Estimated by a model fitted to DFT

Within ML-predicted r2SCAN+rVV10, SrBi2Ta2O9(100)/MgAl2O4(100) is found to have an ideal work of separation (W_sep) of 3.8 J/m².
Within ML-predicted r2SCAN+rVV10, RbHoSe2(0001)/CaMg2N2(0001) is found to have an ideal work of separation (W_sep) of 0.2 J/m².
Within ML-predicted r2SCAN+rVV10, ThP(100)/Ta2Se(001) is found to have an ideal work of separation (W_sep) of 0.7 J/m².
Immm Nb3B4(001) on P4/mmm K2PtCl4(001) was studied in ML-predicted r2SCAN+rVV10 (remark: this method failed a lab check: work of separation), where its ideal work of separation (W_sep) equals 1.6 J/m².